Compound & Symmetry & Functional & Adsorption energy of CH3 by HSE06 [eV] \\
\hline
(100) Au₂BaTe₂ surface & I4₁/amd & an ML model of the study of adsorption in HSE06 (starting from r2SCAN's structures) & 1.52 \\